# Properties predicted by machine learning for materials that may not exist

Within ML-r²SCAN+rVV10 with HSE06 band edges, Au(111)/1L HfSe₂ (remark: this method failed a lab check) is found to have a ΦBn of 0.2 eV.
Within ML-r²SCAN+rVV10, bilayer ZrTaS4 (remark: this method failed a lab check) is found to have an interfacial work of separation of 0.32 J m-2.
CeTh7O16 (C2/m) (at 300 K) was studied in ML-r²SCAN, where its lattice thermal conductivity κ_pure of isotopically pure material equals 8 W/m-K.
monoclinic SeTe₂O₇ (P2₁/c, no. 14) was studied in ML-r²SCAN, where its static dielectric constant κ equals 15.
Ge on Sb's site in YPdSb (F-43m) was studied in ML-r²SCAN with HSE06 band edges (remark: further charges may be stable), where its acceptor ionization energy (0/-1) equals 0.0 eV.
hexagonal intermetallic Lu₃Mg (P6₃/mmc, no. 194) was studied in ML-r²SCAN, where its modulus of rigidity equals 28 GPa.
orthorhombic KNaAuP (potassium sodium gold phosphide) (Amm2, no. 38) was studied in ML-HSE06, where its estimated energy band gap equals 1.1 eV.
Within ML-r²SCAN, Fe8B15C (P1) is found to have a Drude plasma frequency of 1.7 eV.